Formula & Functional & Remark & Barrier height ΦBn [eV] \\
\hline
VPt2 on c-BN(110) & ML-r2SCAN with HSE06 band edges & this method failed a lab check & 3.23 \\